Surrogate-model predictions

Task: estimate the ML-HSE result for a complex of Ga-site In and Ga-site Na in wurtzite GaN (space group No. 186).
Answer: association energy for neutral defects (energy released on pairing) 0.04 eV

Q: What does estimated HSE give for a complex of Hf-site La and Hf-site Sn in orthorhombic hafnium oxide HfO₂ (space group No. 29) (remark: shallow levels aren't counted)?
A: The transition level ε(+/2+) measured down from the CBM is 5.7 eV.

Q: What does ML-predicted r²SCAN give for interstitial Zn diffusion in zircon-type ZrSiO₄ (charge state 0)?
A: The migration barrier is 0.14 eV.

Q: What does ML-HSE give for a complex of O-site Cl and Ga-site Mo in beta-Ga₂O₃ (remark: shallow levels aren't counted)?
A: The transition level ε(+/2+) measured from the VBM is 2.57 eV.

Task: estimate the ML-HSE result for a complex of a C interstitial and Cl in an interstitial position in cubic diamond (C) (remark: shallow levels aren't counted).
Answer: transition level ε(0/+) measured from the VBM 2.19 eV

Q: What does ML-estimated HSE give for a complex of H in an interstitial position and Li in an interstitial position in rutile TiO₂ (space group No. 136)?
A: The association energy for Hᵢ⁰ + Liᵢ⁺ ⇌ (Hᵢ-Liᵢ)⁺ (energy released on pairing) is -0.03 eV.

Q: What does surrogate HSE give for a complex of a substitutional As atom and a substitutional Br atom in diamond cubic Si?
A: The association energy for As(Si)⁺ + Br(Si)⁺ ⇌ (As(Si)-Br(Si))²⁺ (energy released on pairing) is 0.4 eV.

Q: What does ML-estimated r²SCAN give for interstitial Ni diffusion in diamond-cubic Ge (charge state +1)?
A: The migration barrier is 0.14 eV.

Q: What does estimated HSE give for As on Si's site next to N on C's site in 3C-SiC (space group F-43m) (remark: shallow levels aren't counted)?
A: The transition level ε(0/2+) measured down from the CBM is 0.7 eV.

Task: estimate the ML-HSE result for Mg on Si's site next to interstitial Cr in alpha-quartz SiO2 (space group P3221) (remark: shallow levels aren't counted).
Answer: transition level ε(+/2+) measured down from the CBM 7.13 eV

Q: What does ML-predicted HSE give for a complex of In-site Al and In-site Li in bixbyite In₂O₃ (space group No. 206)?
A: The association energy for Al(In)⁰ + Li(In)⁺ ⇌ (Al(In)-Li(In))⁺ (energy released on pairing) is 0.48 eV.

Task: estimate the estimated HSE result for Li on Zr's site next to Si on Hf's site in HfZrO4 (space group Pc) (an ordered alloy).
Answer: association energy for Li(Zr)³⁻ + Si(Hf)⁰ ⇌ (Li(Zr)-Si(Hf))³⁻ (energy released on pairing) 0.75 eV

Q: What does ML-estimated HSE give for Cu on Hf's site next to interstitial F in HfSiO4 (space group I41/amd)?
A: The association energy for Cu(Hf)²⁻ + Fᵢ⁻ ⇌ (Cu(Hf)-Fᵢ)³⁻ (energy released on pairing) is -0.19 eV.

Task: estimate the ML-estimated HSE result for B on Al's site next to Ti on Al's site in alpha-Al2O3 (space group R-3c) (remark: shallow levels aren't counted).
Answer: transition level ε(0/+) measured from the VBM 4.17 eV

Task: estimate the ML-r²SCAN result for Hf migration by the interstitial mechanism in SnO2 (space group P42/mnm) (rutile, charge +2).
Answer: migration barrier 1.82 eV

Task: estimate the ML-estimated HSE result for a complex of Zn-site Sc and Mn in an interstitial position in monoclinic indium gallium zinc oxide InGaZnO₄ (space group No. 10) (an ordered alloy) (remark: shallow levels aren't counted).
Answer: transition level ε(2+/3+) measured from the VBM 1.72 eV